CuPd (110) deposited on Hf-ended SrHfO3 (010) (orthorhombic perovskite structure)
functional: ML-r2SCAN+rVV10 with HSE06 band edges
electron barrier: 2.94 eV

Zr (0001) deposited on CaF2 (110) (fluorite structure)
functional: ML-r2SCAN+rVV10 with HSE06 band edges
electron barrier: 2.75 eV

Ni(001) on BaF2(111) (fluorite structure)
functional: ML-r2SCAN+rVV10 with HSE06 band edges
electron barrier: 3.23 eV

Ru (0001) deposited on LiYF4 (101) (scheelite structure)
functional: ML-r2SCAN+rVV10 with HSE06 band edges
electron barrier: 4.27 eV

Os (0001) deposited on BaO (001) (rock salt structure)
functional: ML-r2SCAN+rVV10 with HSE06 band edges
electron barrier: 1.96 eV

Ru(0001) on SiO2(111) (α-cristobalite structure)
functional: ML-r2SCAN+rVV10 with HSE06 band edges
electron barrier: 4.67 eV

Cu(001) on SrHfO3(001) (orthorhombic perovskite structure)
functional: ML-r2SCAN+rVV10 with HSE06 band edges
electron barrier: 2.01 eV

Mo (110) deposited on MgCO3 (10−14) (calcite structure)
functional: ML-r2SCAN+rVV10 with HSE06 band edges
electron barrier: 2.32 eV

Cd (0001) deposited on CaWO4 (001) (scheelite structure)
functional: ML-r2SCAN+rVV10 with HSE06 band edges
electron barrier: 0.90 eV

W (110) deposited on SrO-ended SrTiO3 (001) (cubic perovskite structure)
functional: ML-r2SCAN+rVV10 with HSE06 band edges
electron barrier: 0.05 eV

Fe (110) deposited on LiGaO2 (100) (β-NaFeO2 structure)
functional: ML-r2SCAN+rVV10 with HSE06 band edges
electron barrier: 1.44 eV

TiAl(101) on YF3(111) (β-YF3 structure)
functional: ML-r2SCAN+rVV10 with HSE06 band edges
electron barrier: 3.29 eV